{"formula": "Os(0001) on top of Al2SiO5(001) (andalusite type)", "xc": "ML-r2SCAN+rVV10", "remark": "this method failed a lab check", "work of separation [J/m²]": 1.04}
{"formula": "Re(0001) on top of YPO4(100) (zircon type)", "xc": "ML-r2SCAN+rVV10", "remark": "this method failed a lab check", "work of separation [J/m²]": 0.92}
{"formula": "Ag(111) on top of YB6(111) (calcium hexaboride type)", "xc": "ML-r2SCAN+rVV10", "remark": "this method failed a lab check", "work of separation [J/m²]": 1.42}
{"formula": "K(110) on top of OsB2(210) (ruthenium diboride type)", "xc": "ML-r2SCAN+rVV10", "remark": "this method failed a lab check", "work of separation [J/m²]": 1.52}
{"formula": "Tl(0001) on top of CaO(110) (rock salt type)", "xc": "ML-r2SCAN+rVV10", "remark": "this method failed a lab check", "work of separation [J/m²]": 0.91}
{"formula": "Cu(001) on top of Ta3N5(011) (pseudobrookite type)", "xc": "ML-r2SCAN+rVV10", "remark": "this method failed a lab check", "work of separation [J/m²]": 1.56}
{"formula": "NiAl(110) on top of SiO2(110) (rutile structure)", "xc": "ML-r2SCAN+rVV10", "remark": "this method failed a lab check", "work of separation [J/m²]": 0.91}
{"formula": "Pt(001) on top of SiO2(101) (α-cristobalite structure)", "xc": "ML-r2SCAN+rVV10", "remark": "this method failed a lab check", "work of separation [J/m²]": 0.37}
{"formula": "Ir(111) on top of TiC(001) (rock salt type)", "xc": "ML-r2SCAN+rVV10", "remark": "this method failed a lab check", "work of separation [J/m²]": 3.60}
{"formula": "Pt3Sn(111) on top of Ta2C(01−11) (anti-CdI2 type)", "xc": "ML-r2SCAN+rVV10", "remark": "this method failed a lab check", "work of separation [J/m²]": 3.83}
{"formula": "Nb(110) on top of TaSi2(0001) (C40 type)", "xc": "ML-r2SCAN+rVV10", "remark": "this method failed a lab check", "work of separation [J/m²]": 4.81}
{"formula": "Pb(001) on top of Si2N2O(110) (sinoite type)", "xc": "ML-r2SCAN+rVV10", "remark": "this method failed a lab check", "work of separation [J/m²]": 0.83}